Estimates only: a machine-learned model predicted what each named method would give, and no value below is a calculation or measurement. Some random noise has been added.

The predicted defect-pair binding energy for Sc substituting for Si immediately neighbouring a substitutional Au atom in silicon (remark: all defects neutral), using surrogate HSE06, is 1.6 eV.
The table lists the surrogate HSE06 binding energy of the added interstitial for the C_i defect added to the B4V complex in Ge (remark: all defects neutral) as 3.59 eV.
In the case of an extra S atom between lattice sites attached to a dopant-vacancy complex of composition Bi4V in germanium (remark: all defects neutral), the stepwise interstitial binding energy from surrogate HSE06 is about 0.59 eV.
Note that the surrogate HSE06 trapping energy (energy released when the neutral cluster binds one more neutral interstitial) for a vacancy whose nearest neighbours include two N in Ge (Fd-3m) after capturing Na at an interstitial site is 3.26 eV.
The surrogate HSE06 prediction for the binding energy of the 1NN complex of a substitutional La atom with interstitial W in germanium (remark: all defects neutral) is 2.1 eV.
